Estimated by a model fitted to DFT

Formula; Space group; Case; Method; Result
HfO2; Pca21; Fe on Hf's site next to Ti on Hf's site; estimated HSE06; binding energy (attraction positive) for Fe_Hf(-2) + Ti_Hf(0) → Fe_Hf–Ti_Hf(-2) 0.18 eV
3C-SiC; -; Cl on the C sublattice paired with a single H interstitial at nearest-neighbour distance; surrogate HSE06; binding energy, neutral complex from neutral partners 2.45 eV